1. La6Mg6Ge3AuN4 in P4/mmm: ML-TASK estimated band gap Eg 0.00 eV